Machine-learning estimates, not calculations

[surrogate DFT-HSE06] monoclinic HfO2 (space group P21/c), B on Hf's site next to interstitial F: binding energy of the complex for Fermi energy at the conduction band edge (> 0 is attractive) = 0.03 eV
[surrogate DFT-HSE06] diamond cubic Si, Coᵢ–Ag(Si) center: binding energy of the complex for (Ag(Si)–Coᵢ)¹⁺ from Ag(Si)⁰ + Coᵢ¹⁺ (> 0 is attractive) = 0.7 eV